# ML estimates for known or invented materials

When Ca3Y4HfGe16 [Cm] is calculated with ML-r2SCAN, the Drude plasma energy ħΩ_p is 3.2 eV.

When amorphous B30N42C28 at 2.186 g/cm³ is calculated with ML-r2SCAN+rVV10 (remark: a learned potential made the glass), the formation energy is -0.5 eV/atom.

We ran ML-r2SCAN on a neutral Ni monovacancy in Ni2CaP2 [I4/mmm] (nickel chemical potential at its upper limit) and found that its defect formation energy is 0.9 eV.

We ran ML-r2SCAN on Al2YTc2Cr4B6 [Cmmm] and found that its shear modulus of elasticity is 152 GPa.

We ran ML-r2SCAN on Zr16Ta6Ge7 [Fm-3m] and found that its predicted band gap is 0.0 eV.

When a Sc5Sn3/gallium arsenide (001) Schottky junction is calculated with ML-r2SCAN, the energy per unit interface area is -0.7 J m-2.

We ran an ML model of a learned potential on melt-quenched amorphous Te0.45Ge0.34Sb0.21 and found that its mass per unit volume is 5.7 g/cc.

We ran ML-r2SCAN on Cs2LiAsO4 [Cmc21] (at 300 K) and found that its phonon thermal conductivity of the isotopically pure crystal is 1.0 W/(m·K).

When a neutral Sr monovacancy in Ni2Sr7Te2 [Imm2] (strontium chemical potential at its upper limit) is calculated with ML-r2SCAN, the defect formation energy is 0.9 eV.

We ran ML-PBEsol on Th2Zr2Al2Ge5 [Pmmm] and found that its electron-phonon resistivity at 300 K is 28 μΩ·cm.

When a N monovacancy in C14H8N2 [C2/c] is calculated with ML-DD-RSH-CAM (remark: further charges may be stable), the charge-state transition level (+/0) referenced to the VBM is 0.8 eV.

When SiO2/HfO2 (amorphous, oxide dipole layer with Mg/W = 50/50) is calculated with ML-r2SCAN (remark: a learned potential made the glass; this method failed a lab check; the HfO2 is largely crystalline), the ΔVT is -0.20 V.

When Cd8Be25Po33 [Cmmm] is calculated with ML-r2SCAN, quasi-harmonic to first order, the direction-averaged linear expansion coefficient αL(300 K) computed with the r2SCAN functional is 9 ppm/°C.

When Y3CaTe3I2 [P3m1] is calculated with ML-r2SCAN+rVV10, the enthalpy of formation is -1.6 eV/atom.

When Ag(111) on La2SiO5(−101) (X1 oxyorthosilicate structure) is calculated with ML-r2SCAN+rVV10 with HSE06 band edges, the barrier height ΦBn is 3.0 eV.

We ran ML-r2SCAN on a MgMo gate on a-Al2O3, with 2 interfacial O atoms per nm² (remark: a learned potential made the glass; this method failed a lab check) and found that its effective work function is 3.4 eV.